# ML estimates for real and hypothetical materials (not first-principles results)

Crystal, Symmetry, System, Functional, Result
SrMgMnO3, Imm2, "one manganese and one strontium atom with their lattice sites swapped, charge: 0", ML-r2SCAN+U, energy cost of swapping two nearby atoms 2.43 eV
magnesium germanium phosphide (101) (I-42d)/aluminum arsenate (01-12) (P3121), -, -, ML-r2SCAN+rVV10 with HSE06 band edges, hole barrier from the film into the substrate 3.68 eV